Estimated by a model fitted to DFT

Calculations on substitutional Se on the O site neighboring substitutional Nb on the Al site in sapphire (alumina) with surrogate HSE06 yield a binding energy for Nb(Al)[-] + Se(O)[0] -> (Nb(Al)–Se(O))[-] (energy released on pairing) of 0.76 eV.
Calculations on a vanadium interstitial neighboring a K interstitial in zirconium silicate (I41/amd) with ML-estimated HSE06 yield a binding energy for K(i)[+] + vanadium(i)[2+] -> (K(i)–vanadium(i))[3+] (energy released on pairing) of -0.51 eV.
Calculations on Ag on Ge's site next to Ba on Ge's site in rutile GeO2 (P42/mnm) with ML-predicted HSE06 yield a binding energy for Ag(Ge)[+] + Ba(Ge)[+] -> (Ag(Ge)–Ba(Ge))[2+] (energy released on pairing) of 1.17 eV.
With ML-HSE06, we obtain for substitutional F on the As site neighboring substitutional C on the As site in cubic gallium arsenide a binding energy for neutral pair from neutral constituents (energy released on pairing) of 1.18 eV.
Calculations on a Si vacancy neighboring substitutional Ti on the Si site in disilicon dinitride oxide (Cmc21) with ML-HSE06 yield a binding energy for neutral pair from neutral constituents (energy released on pairing) of 1.05 eV.
Calculations on As on O's site next to I on O's site in α-quartz SiO2 (P3221) with estimated HSE06 yield a binding energy for neutral pair from neutral constituents (energy released on pairing) of 3.65 eV.
Calculations on a F interstitial neighboring substitutional Mg on the Si site in 4H-silicon carbide with ML-predicted HSE06 yield a binding energy for Mg(Si)[2-] + F(i)[+] -> (Mg(Si)–F(i))[-] (energy released on pairing) of 2.17 eV.
With surrogate HSE06, we obtain for substitutional Sr on the Ga site neighboring substitutional Ca on the Ga site in beta-gallium oxide (C2/m) a binding energy for Ca(Ga)[0] + Sr(Ga)[0] -> (Ca(Ga)–Sr(Ga))[0] (energy released on pairing) of 0.54 eV.
With ML-estimated HSE06, we obtain for an O vacancy neighboring substitutional Sb on the In site in bixbyite indium oxide a binding energy for Sb(In)[2+] + V(O)[+] -> (Sb(In)–V(O))[3+] (energy released on pairing) of -0.78 eV.
Calculations on B on W's site next to interstitial H in 2H-WSe2 (P63/mmc) with ML-estimated HSE06 yield a binding energy for neutral pair from neutral constituents (energy released on pairing) of 1.96 eV.
Calculations on Hf on Si's site next to interstitial C in diamond cubic Si (Fd-3m) with surrogate HSE06 yield a binding energy for Hf(Si)[0] + C(i)[+] -> (Hf(Si)–C(i))[+] (energy released on pairing) of 0.75 eV.
Calculations on the Bi–vacancy pair (E center) in diamond-cubic germanium (Fd-3m) with estimated HSE06 yield a binding energy for neutral pair from neutral constituents (energy released on pairing) of 1.91 eV.
Calculations on a Fe interstitial neighboring substitutional Te on the S site in tungstenite (tungsten disulfide) (P63/mmc) with surrogate HSE06 yield a binding energy for Te(S)[0] + Fe(i)[+] -> (Te(S)–Fe(i))[+] (energy released on pairing) of -0.04 eV.
Calculations on B on Hf's site next to interstitial F in monoclinic HfO2 (P21/c) with ML-HSE06 yield a binding energy for Fermi level at the host's own trapped hole's level (energy released on pairing) of 0.71 eV.
With ML-HSE06, we obtain for Al on Zr's site next to a vacancy of Zr in HfZrO4 (Pc) (an ordered alloy) a binding energy for Al(Zr)[-] + V(Zr)[0] -> (Al(Zr)–V(Zr))[-] (energy released on pairing) of 0.94 eV.